Within ML-r²SCAN, Sc$_2$HfAl$_3$ in Imma is found to have a predicted band gap of 0.00 eV.